fcc Au(110) on orthorhombic Ag3PS4(010); ML-r2SCAN+rVV10 with HSE06 band edges (remark: this method failed a lab check); electron barrier: 1.23 eV
Cmmm Ta5B6(010) on C2/c CaGa4O7(20-1); ML-r2SCAN+rVV10 with HSE06 band edges (remark: this method failed a lab check); electron barrier: 0.77 eV
P63/mmc Os(0001) on R3m InSe(0001); ML-r2SCAN+rVV10 with HSE06 band edges (remark: this method failed a lab check); electron barrier: 0.10 eV
orthorhombic CrB(010) on trigonal Te(10-10); ML-r2SCAN+rVV10 with HSE06 band edges (remark: this method failed a lab check); electron barrier: 0.24 eV